| Crystal | Theory | Remark | Modulus of elasticity [GPa] |
|---|---|---|---|
| amorphous Fe63Hf15Ta15Ge7 | ML-r²SCAN | a learned potential made the glass; the modulus is about 15% above a fully relaxed glass's | 132 |
| amorphous Ga69Sn16W15 oxide | ML-r²SCAN+rVV10 | a learned potential made the glass | 94 |
| glassy Ta2O5-HfO2-Nb2O5 (molar ratio 41.3:41.3:17.5) | ML-r²SCAN+rVV10 | a learned potential made the glass | 94 |
| melt-quenched amorphous Zr48P27Fe25 | ML-r²SCAN | a learned potential made the glass; the modulus is about 15% above a fully relaxed glass's | 125 |
| glassy As55Ge26Sb19 | ML-r²SCAN+rVV10 | a learned potential made the glass | 39.4 |
| glassy Bi2O3-Nb2O5-B2O3-Al2O3 (molar ratio 58:23:15:4) | ML-r²SCAN+rVV10 | a learned potential made the glass | 53 |
| glassy HfO2-MgO (molar ratio 73:27) | ML-r²SCAN+rVV10 | a learned potential made the glass | 147 |
| glassy Si0.5Ca0.32Y0.18O1.12N0.32 | ML-r²SCAN+rVV10 | a learned potential made the glass | 96 |
| amorphous As29Te47Se24 | ML-r²SCAN+rVV10 | a learned potential made the glass | 17.4 |
| glassy Si0.19C0.36H0.45 (density 1.973 g/cm³) | ML-r²SCAN+rVV10 | a learned potential made the glass | 109 |
| glassy ZrO2-SiO2-Al2O3 (molar ratio 57:31.3:11.7) | ML-r²SCAN+rVV10 | a learned potential made the glass | 113 |
| glassy HfO2-Al2O3-MgO (molar ratio 52.7:19.8:27.5) | ML-r²SCAN+rVV10 | a learned potential made the glass | 147 |
| glassy Hf0.53Sc0.47O0.71N0.71 | ML-r²SCAN+rVV10 | a learned potential made the glass | 155 |
| amorphous Si57Y30Al13 oxynitride with 23% N | ML-r²SCAN+rVV10 | a learned potential made the glass | 115 |
| glassy Te58Ge24Se18 | ML-r²SCAN+rVV10 | a learned potential made the glass | 18.6 |
| glassy Si57Hf43 (density 2.216 g/cm³) | ML-r²SCAN+rVV10 | a learned potential made the glass | 137 |